Machine-learning estimates, not calculations

low quartz (SiO$_2$), Ga-Na pair ($\mathrm{Ga_{Si}}$–$\mathrm{Na_{Si}}$); ML-estimated HSE06 (remark: shallow levels aren't counted); (-1/-2) CTL above the VBM: 3.01 eV
rutile SnO$_2$, Ag-Nb pair ($\mathrm{Ag_{Sn}}$–$\mathrm{Nb_{Sn}}$); ML-HSE06 (remark: shallow levels aren't counted); (+1/0) CTL above the VBM: 0.54 eV